Estimates, from a fitted model

# ML-estimated elastic constant C44 [GPa]; ML-estimated Debye temperature Θ_D [K]
B0.94Si0.06P, 162, 894
ZnAlF5, 51, 479
CaKF3, 20.5, 419
Sm2Ge2O7 [Fd-3m], 114, 571
Fe2HoB2C, 71, 478
Tm4Sb3, 29.4, 217
Co0.99Mn0.01O2H2, 28.1, 442
Cr0.8Fe0.2, 115, 554